Approximate values from a learned model for materials that may not exist (not calculations)

film of Al(111) on LiF(001) (rock salt structure) by ML-r²SCAN+rVV10 -> interfacial distance 2.52 Å
Be(0001) on KTaO3(110) (cubic perovskite structure) by ML-r²SCAN+rVV10 -> interfacial distance 1.68 Å
Al(111) on TeO2(101) (paratellurite structure) by ML-r²SCAN+rVV10 -> interfacial distance 1.51 Å
film of Ir(111) on Si2N2O(110) (sinoite structure) by ML-r²SCAN+rVV10 -> interfacial distance 1.98 Å